Properties predicted by machine learning (not calculations):

With ML-r²SCAN, we obtain for Cu3 Rh4 Si1 in R$\bar{3}$m, no. 166 a K$_0$ of 224 GPa.
Calculations on Sc10Bi8O27 in P1 with ML-r²SCAN yield a static dielectric constant ε$_0$ of 33.9.
Calculations on As2 Ba1 Zn2 (0001) in P$\bar{3}$m1, no. 164 with ML-r2SCAN+rVV10 yield an IP of 4.75 eV.
With ML-r²SCAN, we obtain for Cu4 Ge2 La2 Si2 Sr1 in P$\bar{3}$m1, no. 164 a K$_0$ of 82 GPa.
With ML-r2SCAN+rVV10 with HSE06 band edges, we obtain for P63/mmc InGaO3(10-12) on I-42d MgGeP2(110) a ΔE$_v$ (InGaO$_3$ relative to MgGeP$_2$) of -2.70 eV.
Calculations on In1 S5 Sb1 Sn2 (011) in Pnma, no. 62 with ML-r2SCAN+rVV10 yield an IP of 5.27 eV.
Calculations on Cu3 Nb2 O9 Ta1 in P$\bar{1}$, no. 2 with ML-r2SCAN+U yield an enthalpy of formation of -2.25 eV atom⁻¹.
Calculations on Ca16 Ir1 Nd1 Te1 Y2 in F$\bar{4}$3m, no. 216 with ML-r²SCAN yield a bulk resistivity at room temperature of 86 μΩ cm.
With ML-r²SCAN, we obtain for Cd1 F6 Sr1 Zn1 in Imma, no. 74 a m$_h$ of 2.08 m₀.
Calculations on Hf15 Mn16 O48 Te1 in P1, no. 1 with ML-HSE yield a predicted bandgap energy of 2.36 eV.
Calculations on La1 N4 Zr3 (0001) in P6$_3$/mmc, no. 194 with ML-r²SCAN yield a surface energy of 1.55 J/m^2.
With ML-r²SCAN, we obtain for a Hf$_5$Sn$_3$/ZnSe (110) Schottky junction an interface energy E$_{int}$ of 0.03 J/m^2.
Calculations on Pbcn FeAl3Si2(001) on R-3c Ga2O3(01-12) with ML-r2SCAN+rVV10 with HSE06 band edges (remark: this method failed a lab check) yield a Schottky barrier height for electrons of 0.42 eV.
With ML-r2SCAN+rVV10, we obtain for Pm-3m NdZn(100) on Pnnm RuAs2(010) (remark: this method failed a lab check) an interfacial work of separation of 2.71 J/m^2.
Calculations on Ir2 Mg1 Rh1 in Imm2, no. 44 with ML-r2SCAN, quasi-harmonic to first order yield an average linear CTE at 300 K (r2SCAN) of 7.8 ppm/K.
Calculations on an aluminum dopant on a titanium site (AlTi) in O5 S2 Tb2 Ti2 in I4/mmm, no. 139 (growth conditions most conducive to defect formation) with ML-r2SCAN with HSE06 band edges (remark: further charges may be stable) yield a defect formation energy at mid-gap of 0.37 eV.
Calculations on CuZn (110) on a X1 oxyorthosilicate-type La$_2$SiO$_5$ ($\bar{1}$01) substrate with ML-r2SCAN+rVV10 with HSE06 band edges yield a Schottky barrier height for electrons of 2.81 eV.
Calculations on Ba1 Rh2 Sn2 (10$\bar{1}$1) in P$\bar{6}$2m, no. 189 with ML-r²SCAN yield a ΔE$_{ads}$(OOH) at the r²SCAN level of 2.43 eV.
With ML-r2SCAN with HSE06 band edges, we obtain for a fluorine dopant on an oxygen site (FO) in Cd1 Ga1 N1 O1 in Pca2$_1$, no. 29 (remark: further charges may be stable) a (+1/0) CTL above the VBM of 1.61 eV.
Calculations on F vacancy in RbThF5 in Cmce with ML-r2SCAN with HSE06 band edges (remark: further charges may be stable) yield a (+1/0) CTL above the VBM of 7.53 eV.
With ML-r²SCAN, we obtain for Ge1 Hf1 O4 (130) in C2/c, no. 15 an IP of 7.35 eV.
With ML-r²SCAN, we obtain for a neutral V vacancy in V2Sb5 in P4/mbm (V-rich) an energy of formation of 1.57 eV.
With ML-r²SCAN, we obtain for Fe/Si site exchange in Fe1 Pd4 Si3 Y2 in P$\bar{4}$m2, no. 115 (charge: 0) an antisite pair formation energy (nearby sites) of 0.63 eV.
With ML-HSE, we obtain for a silver antisite on the gallium site (AgGa) in Ag2 Al1 Ga1 Te4 in I$\bar{4}$, no. 82 (remark: further charges may be stable) a (+1/0) CTL above the VBM of 0.01 eV.
With ML-r²SCAN, we obtain for Dy1 Hf1 Se6 Y1 Yb1 in R3, no. 146 a K$_0$ of 54 GPa.
With ML-r²SCAN, we obtain for Mg7 Ni4 Pt12 Sr1 in P3, no. 143 a plasma frequency of 3.00 eV.
With ML-r2SCAN, quasi-harmonic to first order, we obtain for Ca3 N6 Na4 Si2 in C2/m, no. 12 an average linear CTE at 300 K (r2SCAN) of 14.3 ppm/K.
Calculations on Ca2 Mo1 Se1 Te1 Zr1 in C2/m, no. 12 with ML-rev-vdW-DF2 yield a predicted bandgap energy of 0.00 eV.
Calculations on the (100) surface of Pb5Tc2O12 in C2/c with ML-r²SCAN yield a surface energy of 0.18 J/m^2.
With ML-r²SCAN, we obtain for Ba3Y2 in R-3 a predicted bandgap energy of 0.00 eV.
With ML-r²SCAN, we obtain for Ba on ZnTe(110) an interface energy E$_{int}$ of -3.58 J/m^2.
Calculations on Ge1 Mn1 O5 Ti1 (221) in Pnnm, no. 58 with ML-r2SCAN+U yield an IP of 5.84 eV.